Within ML-r²SCAN, Na2PuN2 (space group P-3m1) is found to have a CIELAB lightness L* of 54.
Pd<sub>5</sub>Ag<sub>2</sub>Ga<sub>2</sub>LaCa<sub>12</sub> (space group #123) was studied in ML-r²SCAN, where its CIELAB lightness L* equals 83.
TlEr<sub>2</sub> (space group #47) was studied in ML-r²SCAN, where its CIELAB lightness L* equals 77.
Within ML-r²SCAN, GaCu<sub>4</sub>In (space group #65) is found to have a CIELAB lightness L* of 83.
Within ML-r²SCAN+rVV10, Ba6CN (space group C2/m) is found to have a CIELAB lightness L* of 65.
Within ML-r²SCAN, Hf<sub>9</sub>Ti<sub>3</sub>La<sub>3</sub>Si<sub>2</sub> (space group #189) is found to have a CIELAB lightness L* of 80.
WNi2Pt (space group P4/mmm) was studied in ML-r²SCAN, where its CIELAB lightness L* equals 83.
Within ML-r²SCAN, YLa2Sc (space group Amm2) is found to have a CIELAB lightness L* of 85.